Surrogate-model predictions

Q: What does ML-estimated HSE06 give for the (Cu_i–V_O) defect complex in α-quartz silica (space group P3221, #154) (remark: shallow levels aren't counted)?
A: The (-1/0) defect level above the top of the valence band is 6.13 eV.

Task: estimate the surrogate HSE06 result for the (Cr_i–As_Ga) defect complex in InGaZnO4 (IGZO) (space group P2/m, #10) (an ordered alloy) (remark: shallow levels aren't counted).
Answer: (+1/+2) defect level above the top of the valence band 2.4 eV

Q: What does surrogate HSE06 give for the (H_i–P_O) defect complex in MgO (magnesium oxide) (space group Fm-3m, #225) (remark: shallow levels aren't counted)?
A: The (+4/+6) defect level above the top of the valence band is 0.14 eV.

Q: What does estimated HSE06 give for vanadium in an interstitial position adjacent to a sodium dopant on an aluminum site in wurtzite aluminum nitride (space group P63mc, #186) (remark: shallow levels aren't counted)?
A: The (-1/0) defect level above the top of the valence band is 3.88 eV.

Task: estimate the ML-HSE06 result for the (V_B–Na_B) defect complex in c-boron arsenide (remark: shallow levels aren't counted).
Answer: (-2/-1) defect level above the top of the valence band 1.19 eV

Task: estimate the ML-estimated HSE06 result for the (Ti_Hf–Be_Hf) defect complex in monoclinic hafnium oxide (remark: shallow levels aren't counted).
Answer: (+1/+2) defect level above the top of the valence band 0.31 eV

Q: What does estimated HSE06 give for the (Sn_Ga–Mo_Ga) defect complex in beta-gallium oxide (space group C2/m, #12) (remark: shallow levels aren't counted)?
A: The (+1/+2) defect level above the top of the valence band is 2.8 eV.

Task: estimate the estimated HSE06 result for F on O's site next to interstitial Fe in HfSiO4 (space group I41/amd) (remark: shallow levels aren't counted).
Answer: (+1/+2) defect level above the top of the valence band 3.46 eV